Surrogate-model predictions for materials that may not exist:

Calculations on Bi$_{3}$Sr$_{4}$ in I$\bar{4}$3d, #220 with ML-r2SCAN+rVV10 yield a shear modulus of 16.3 GPa.
With ML-r2SCAN+U, we obtain for a (120) slab of Cs$_{2}$MnO$_{4}$Si in Pmn2$_{1}$, #31 (from the bulk band edges) an E$_{vac}$ − E$_{VBM}$ of 2.75 eV.
Calculations on Pb-doped TeO$_{2}$ glass (11 cation % Pb) with ML-r2SCAN (remark: a learned potential made the glass) yield a zero-frequency dielectric constant of 24.3.
Calculations on tetragonal Cu$_{2}$CdSnS$_{4}$(001) deposited on anti-Ruddlesden–Popper Ca$_{4}$Bi$_{2}$O(001) with ML-r2SCAN+rVV10 with HSE06 band edges yield a barrier height for holes going from the film to the substrate of -1.41 eV.
With ML-r2SCAN+rVV10, we obtain for the hexagonal Nb$_{3}$Te$_{4}$(10$\bar{1}$0)/tetragonal Sr$_{4}$P$_{2}$O(001) interface (remark: this method failed a lab check) a work of separation of 0.95 J m⁻².
With ML-r2SCAN, we obtain for Mg$_{2}$O$_{7}$V$_{2}$ in P$\bar{1}$, #2 an isotopically pure average lattice thermal conductivity at 300 K (r2SCAN, BTE) of 2.58 W/m-K.
With ML-r2SCAN+rVV10, we obtain for the (10-1) surface of C6H5Cl2N in P21/c a surface formation energy of 0.13 J m⁻².
Calculations on CrHf$_{2}$Ni in P4/mmm, #123 with ML-r2SCAN yield an estimated energy gap of 0.00 eV.